# Estimates from a network trained on simulations for materials that may not exist (not simulated directly)

- Sr2AcReO6 (P-1, triclinic), (01-1) surface plane: ML-RPBE ΔE_H (RPBE) -0.31 eV
- Cs2Na2YPaF12 (P2/c, monoclinic): ML-r²SCAN estimated band-gap energy 4.79 eV
- glassy silicon magnesium oxide (Si0.52Mg0.48O1.52): ML-r²SCAN+rVV10 (remark: a learned potential made the glass) ΔEf -2.99 eV atom⁻¹
- Sc2RuOs (Fm-3m), (331) surface: ML-r²SCAN+rVV10 E_vac − EF 3.97 eV
- vanadium(III) nitride (Fm-3m, cubic), (100) surface plane: ML-r²SCAN E_ads(F) from r2SCAN -1.10 eV
- CaSn4Te5 (I4/m): ML-HSE06 estimated band-gap energy 0.73 eV
- thorium orthogermanate (I41/a, tetragonal), at 300 K: ML-r²SCAN κL (isotopically pure) 9.0 W/m·K
- Rb3Fe2Bi2Mo10O37 (P4/mmm, tetragonal): ML-r²SCAN+U+rVV10 estimated band-gap energy 0.66 eV